| Formula | Space group | Method | Remark | Highest phonon wavenumber at q = 0 (without LO–TO splitting) [1/cm] |
|---|---|---|---|---|
| C₁₀H₈O₈Zn | No. 15 | ML-r2SCAN+rVV10 | without LO-TO splitting | 3488 |
| La₂RhIn₈ | No. 123 | ML-r2SCAN | without LO-TO splitting | 175 |
| InAl₂Sb₃ | No. 186 | ML-r2SCAN+rVV10 | without LO-TO splitting | 330 |
| FeNbO₂F₄ | No. 156 | ML-r2SCAN+U+rVV10 | without LO-TO splitting | 905 |
| BaNi2Al9 | P6/mmm | ML-r2SCAN | without LO-TO splitting | 445 |
| YBiF₆ | No. 47 | ML-r2SCAN | without LO-TO splitting | 475 |
| Zr₁₅VO₃₂ | No. 1 | ML-r2SCAN | without LO-TO splitting | 772 |
| MgSc₂CdGa₂S₈ | No. 54 | ML-r2SCAN | without LO-TO splitting | 415 |